# Values estimated by a neural network for known or invented materials (not calculations)

Calculations on Cd on Ag's site in BaSrAg2Te2F2 (P4mm) with ML-HSE06 (remark: further charges may be stable) yield an acceptor ionization energy (0/-1) of 2.04 eV.

With ML-HSE06, we obtain for a Lu-on-Si antisite defect (Lu_Si) in thortveitite-type Lu2Si2O7 (remark: further charges may be stable) an acceptor ionization energy (0/-1) of 1.13 eV.

Calculations on Dy incorporated on the W sublattice (Dy_W) in Sr3WO6 (R-3, no. 148) with ML-r2SCAN with HSE06 band edges (remark: further charges may be stable; 4f levels left out) yield an acceptor ionization energy (0/-1) of 1.50 eV.

Calculations on C incorporated on the S sublattice (C_S) in AgCuCdSiS4 (I-4, no. 82) with ML-r2SCAN with HSE06 band edges (remark: further charges may be stable) yield an acceptor ionization energy (0/-1) of 1.09 eV.

Calculations on Al incorporated on the C sublattice (Al_C) in B4C (R-3m, no. 166) with ML-DD-RSH-CAM (remark: further charges may be stable) yield an acceptor ionization energy (0/-1) of 2.08 eV.

Calculations on Li on Mg's site in Mg4Te3S (Pmn21) with ML-r2SCAN+rVV10 with HSE06 band edges (remark: further charges may be stable) yield an acceptor ionization energy (0/-1) of 0.86 eV.

Calculations on the H interstitial (H_i) in Pd3P2S8 (P-3m1, no. 164) with ML-HSE06 (remark: further charges may be stable) yield an acceptor ionization energy (0/-1) of 2.07 eV.

With ML-r2SCAN with HSE06 band edges, we obtain for Mg incorporated on the Ga sublattice (Mg_Ga) in ordered CuGaTe0.5S1.5 (C2, no. 5) (remark: further charges may be stable) an acceptor ionization energy (0/-1) of 0.04 eV.

With ML-DD-RSH-CAM, we obtain for an O vacancy (V_O) in RuPO (P2_1/c, no. 14) (remark: further charges may be stable) an acceptor ionization energy (0/-1) of 0.61 eV.

With ML-r2SCAN with HSE06 band edges, we obtain for N incorporated on the O sublattice (N_O) in Al3Pu(BO3)4 (C2, no. 5) (remark: further charges may be stable) an acceptor ionization energy (0/-1) of 2.02 eV.

With ML-HSE06, we obtain for Ga vacancy in Cu2CdSiGa2S2 (C2) (remark: further charges may be stable) an acceptor ionization energy (0/-1) of 0.37 eV.

With ML-r2SCAN with HSE06 band edges, we obtain for interstitial H in SrAu2O4 (I41/a) (remark: further charges may be stable) an acceptor ionization energy (0/-1) of 2.63 eV.

Calculations on a P-on-B antisite defect (P_B) in B3AlP4 (I-42m, no. 121) with ML-HSE06 (remark: further charges may be stable) yield an acceptor ionization energy (0/-1) of 1.90 eV.

Calculations on a Cd-on-Se antisite defect (Cd_Se) in ordered Cd0.2Zn0.8Se0.8S0.2 (R3m, no. 160) with ML-r2SCAN with HSE06 band edges (remark: further charges may be stable) yield an acceptor ionization energy (0/-1) of 2.17 eV.

With ML-HSE06, we obtain for a vanadium vacancy (Vac_V) in K3VTe4 (I-43m, no. 217) (remark: further charges may be stable) an acceptor ionization energy (0/-1) of 0.94 eV.

With ML-DD-RSH-CAM, we obtain for Hf on Y's site in Y2ZnS4 (Pnma) (remark: further charges may be stable) an acceptor ionization energy (0/-1) of 3.82 eV.